ML estimates (not simulated directly)

YPt3 on AlSb(110) was studied in ML-r²SCAN with HSE06 band edges (remark: this method failed a lab check), where its p-type barrier height equals 0.58 eV.

Within ML-r²SCAN with HSE06 band edges, 3C-SiC(001) with a NbCr2 overlayer (remark: this method failed a lab check) is found to have a p-type barrier height of 1.79 eV.

Within ML-r²SCAN with HSE06 band edges, Ru2B3 on ZnO(000-1) (remark: this method failed a lab check) is found to have a p-type barrier height of 2.43 eV.

TaPt3 on 4H-SiC(0001) was studied in ML-r²SCAN with HSE06 band edges (remark: this method failed a lab check), where its p-type barrier height equals 1.51 eV.

Within ML-r²SCAN with HSE06 band edges, AlSb(110) with a ScNi2Ga overlayer (remark: this method failed a lab check) is found to have a p-type barrier height of 0.84 eV.

β-Ga2O3(001) with a FePt3 overlayer was studied in ML-r²SCAN with HSE06 band edges (remark: this method failed a lab check), where its p-type barrier height equals 2.97 eV.

Ga2AsSb(001) with a CaGe overlayer was studied in ML-r²SCAN with HSE06 band edges (remark: this method failed a lab check), where its p-type barrier height equals 0.52 eV.

Si(110) with a Ni2P overlayer, with Au segregated at the interface was studied in ML-r²SCAN with HSE06 band edges (remark: this method failed a lab check), where its p-type barrier height equals 0.55 eV.

GaSb(110) with a VPt2 overlayer was studied in ML-r²SCAN with HSE06 band edges (remark: this method failed a lab check), where its p-type barrier height equals 0.15 eV.

Within ML-r²SCAN with HSE06 band edges, Si(110) with an OsO2 overlayer (remark: this method failed a lab check) is found to have a p-type barrier height of 0.69 eV.

Within ML-r²SCAN with HSE06 band edges, c-BN(001) with a Pt7Cu overlayer (remark: this method failed a lab check) is found to have a p-type barrier height of 2.37 eV.

AlN(0001) with a HfGa2 overlayer was studied in ML-r²SCAN with HSE06 band edges (remark: this method failed a lab check), where its p-type barrier height equals 3.15 eV.

AlN(10-10) with a TaV2 overlayer was studied in ML-r²SCAN with HSE06 band edges (remark: this method failed a lab check), where its p-type barrier height equals 3.11 eV.

Within ML-r²SCAN with HSE06 band edges, α-Ga2O3(0001) with a WNi4 overlayer (remark: this method failed a lab check) is found to have a p-type barrier height of 3.56 eV.

ScPd2Ga on BAs(110) was studied in ML-r²SCAN with HSE06 band edges (remark: this method failed a lab check), where its p-type barrier height equals 0.30 eV.

Within ML-r²SCAN with HSE06 band edges, diamond(001) with a RhO2 overlayer (remark: this method failed a lab check) is found to have a p-type barrier height of 1.37 eV.